Machine-learning estimates for real and hypothetical materials:

When a WS₂ (0001)/PbS (110) heterostructure is calculated with ML-r2SCAN+rVV10 with HSE06 band edges, the band offset VBM(film) − VBM(substrate) is -0.8 eV.
We ran ML-r2SCAN on a-Ga₀.₅₅Se₀.₄₅ (remark: a learned potential made the glass) and found that its dielectric constant κ (static) is 14.
We ran ML-r2SCAN+rVV10 on La₆Pd₃Ag (P2₁/m, #11) and found that its E_form is -0.5 eV per atom.
We ran ML-r2SCAN on amorphous germanium titanium strontium oxynitride (Ge₀.₇₃Ti₀.₂Sr₀.₀₇O₁.₆₅₄N₀.₁₈₄) (remark: a learned potential made the glass) and found that its estimated Eg including tail states is 2.9 eV.
We ran ML-r2SCAN on Li₃InF₆ (P2₁/c, #14) (absolute temperature 300 K) and found that its phonon thermal conductivity of the isotopically pure crystal is 1.5 W/(m·K).
We ran ML-r2SCAN on NdScCl3 (C2/m) and found that its high-frequency dielectric constant ε∞ (r2SCAN) is 7.5.
We ran ML-r2SCAN on Ni₀.₇₇B₀.₁₇Ga₀.₀₆ metallic glass (remark: a learned potential made the glass) and found that its dens. is 8.5 g/cc.
When BiRu₂Po₆ (0001) (P-31m, #162) is calculated with ML-RPBE, the RPBE-calculated hydrogen adsorption energy ΔE_H* is 0.3 eV.
We ran ML-r2SCAN+rVV10 on amorphous B75Si17S8 oxide (remark: a learned potential made the glass) and found that its formation energy per atom is -2.6 eV per atom.
When Cu₃MnV₄O₁₄ (P1, #1) is calculated with ML-r2SCAN+U, the me* is 8 m0.
When magnesium pyrovanadate (P2₁, #4) (absolute temperature 300 K) is calculated with ML-r2SCAN, the phonon thermal conductivity of the isotopically pure crystal is 2.8 W/(m·K).
We ran ML-r2SCAN and r2SCAN+rVV10 on BaYCuSeS₂ (Cmcm, #63) and found that its optical dielectric constant is 6.1.
We ran ML-DD-r2SCANH with spin-orbit coupling on Rb₂Te₃ (Cmc2₁, #36) and found that its estimated band-gap energy is 1.2 eV.
We ran ML-RPBE on KGa₃Al₈ (0001) (P3m1, #156) and found that its *CO adsorption energy ΔE from RPBE is -0.3 eV.
We ran ML-r2SCANh on YZn₃As₃ (P4₃32, #212) and found that its estimated band-gap energy is 1.0 eV.
When Cs₅Gd₃Bi₂F₂₀ (P4/mmm, #123) is calculated with ML-r2SCAN, the static εr is 11.
We ran ML-HSE06 on KLi2SbS4 (I-42m) and found that its estimated band-gap energy is 3.3 eV.
When CsAgTiSeS₂ (Cmcm, #63) is calculated with ML-r2SCAN+rVV10, the shear modulus is 19 GPa.
We ran ML-r2SCAN+rVV10 on the (10-14) surface of Ni5N4 (R-3m) and found that its electron work function is 5.0 eV.
When In₂GeI₈ (C2/m, #12) is calculated with ML-r2SCAN+U+rVV10, the estimated band-gap energy is 1.8 eV.
When BaCd(CO₃)F₂ (P6₃/m, #176) is calculated with ML-r2SCAN (remark: without LO-TO splitting), the highest optical phonon frequency at Γ is 1468 1/cm.
When Ag and In on each other's sites in AgIn₃P₂Te₂ (P-4m2, #115) (charge: 0) is calculated with ML-r2SCAN+rVV10, the energy required to interchange two atoms on nearby lattice sites is 0.6 eV.
We ran ML-r2SCAN on FeCoAl₁₂ (Amm2, #38) (remark: without LO-TO splitting) and found that its highest optical phonon frequency at Γ is 452 1/cm.
We ran ML-r2SCAN+rVV10 on amorphous hafnium zirconium aluminum oxynitride (Hf₀.₄₇Zr₀.₃Al₀.₂₃O₀.₇₃₆N₀.₇₆₆) (remark: a learned potential made the glass) and found that its dens. is 7.4 g/cc.